# ML estimates for real and hypothetical materials (not first-principles results)

When Zr4AuAg (space group P3m1, #156) is calculated with ML-r²SCAN, the elastic anisotropy (universal index) is 0.75. When Y6Ge3Ir2W4 (space group Pmn21, #31) is calculated with ML-r²SCAN, the elastic anisotropy (universal index) is 0.30. When Ga3RuSc4 (space group Pmm2, #25) is calculated with ML-r²SCAN, the elastic anisotropy (universal index) is 1.80. When GaCu2BS4 (space group I-4, #82) is calculated with ML-r²SCAN, the elastic anisotropy (universal index) is 0.55. When SnYb3O (space group Pm-3m, #221) is calculated with ML-r²SCAN, the elastic anisotropy (universal index) is 0.079. When Ni3Fe20Ga10N2 (space group Pm, #6) is calculated with ML-r²SCAN, the elastic anisotropy (universal index) is 0.68. When Mg2Sr (space group P63/mmc, #194) is calculated with ML-r²SCAN, the elastic anisotropy (universal index) is 0.085. We ran ML-r²SCAN on Ir3MoRh4 (space group I4/mmm, #139) and found that its elastic anisotropy (universal index) is 0.255. We ran ML-r2SCAN+rVV10 on Se15H30O4 (space group P1, #1) and found that its elastic anisotropy (universal index) is 1.01. When Mo2ZrO7 (space group P21/c, #14) is calculated with ML-r²SCAN, the elastic anisotropy (universal index) is 1.01. We ran ML-r²SCAN on AuIn2Al3TiHf2 (space group P-3m1, #164) and found that its elastic anisotropy (universal index) is 0.38. We ran ML-r²SCAN on RhLa2CaO6 (space group P21/c, #14) and found that its elastic anisotropy (universal index) is 0.47. We ran ML-r²SCAN on La2PtO5 (space group I4/m) and found that its elastic anisotropy (universal index) is 0.35. We ran ML-r2SCAN+U on FeKFr2F6 (space group Fm-3m, #225) and found that its elastic anisotropy (universal index) is 0.49. When BiEu2S4 (space group Pnma, #62) is calculated with ML-r²SCAN, the elastic anisotropy (universal index) is 0.186. We ran ML-r²SCAN on Sn2In2Te3 (space group R-3m, #166) and found that its elastic anisotropy (universal index) is 1.30.